# Predictions of a model fitted to DFT for real and hypothetical materials (not simulated directly)

We ran ML-r²SCAN on tetragonal intermetallic Ag₃Hg (I4/mmm) and found that its shear modulus of elasticity is 22 GPa.